At the ML-HSE06 level, melt-quenched amorphous Si0.79Ta0.21O2.105 (remark: a learned potential made the glass) shows a predicted band gap (tail states included) of 5.49 eV. At the ML-r2SCAN level, melt-quenched amorphous Ge0.77Ta0.15Sc0.08OxNy (N/(N+O) = 0.12) (remark: a learned potential made the glass) shows a predicted band gap (tail states included) of 3.10 eV. At the ML-r2SCAN level, melt-quenched amorphous Si0.61Mg0.22Sc0.11La0.06OxNy (N/(N+O) = 0.21) (remark: a learned potential made the glass) shows a predicted band gap (tail states included) of 3.41 eV. At the ML-r2SCAN+D3 level, amorphous Sb65Si14O21 (remark: a learned potential made the glass) shows a predicted band gap excluding tail states of 1.39 eV. According to ML-HSE06, melt-quenched amorphous La0.53Si0.31Ti0.16O1.735 (remark: a learned potential made the glass) has a predicted band gap (tail states included) of 4.98 eV. According to ML-HSE06, melt-quenched amorphous As45Ga9S46 (remark: a learned potential made the glass) has a predicted band gap excluding tail states of 2.13 eV. At the ML-r2SCAN level, amorphous S oxynitride with 24% N (remark: a learned potential made the glass) shows a predicted band gap (tail states included) of 3.06 eV. According to ML-HSE06, melt-quenched amorphous Si0.93Mg0.07O1.93 (remark: a learned potential made the glass) has a predicted band gap (tail states included) of 6.00 eV.